Task: estimate the ML-r2SCAN+rVV10 with HSE06 band edges result for a Ru₂Si(001) contact to SiGe(110) (remark: this method failed a lab check).
Answer: hole barrier 0.27 eV

Q: What does ML-r2SCAN+rVV10 with HSE06 band edges give for a TmMg(110) contact to cubic GeTe(100) (remark: this method failed a lab check; 4f levels left out)?
A: The hole barrier is 0.01 eV.